Machine-learning estimates (not calculations)

ML-r²SCAN run on Sr2Ni3Al2 (space group R3m) finished: bulk modulus of elasticity = 56 GPa
ML-r2SCAN and r2SCAN+rVV10 run on orthorhombic BaSc2S4 (space group Pnma) finished: sub-gap reflectivity R = 0.19
ML-r²SCAN run on tetragonal BaLa2O4(100) slab (space group P-4) finished: estimated surface bandgap E_g = 2.9 eV
ML-r²SCAN run on cubic NbMnRuSn (space group F-43m) finished: density of states at the Fermi energy = 0.47 per eV per atom
ML-r²SCAN run on monoclinic Ba3Rh2Si4 (space group C2/m) finished: VLT (10 nm film) = 42 %
ML-r2SCAN + SOC run on CsAg2BrI2 (space group P21/m) finished: band gap E_g including spin-orbit coupling (r2SCAN) = 2.4 eV
ML-r²SCAN run on cubic Sc3V3In3AgPt4Au4 (space group F-43m) finished: density of states at the Fermi energy = 0.51 per eV per atom
ML-r²SCAN run on hexagonal In6Ir5Al7 (space group P63/mcm) finished: solar energy absorption of an opaque layer = 44 %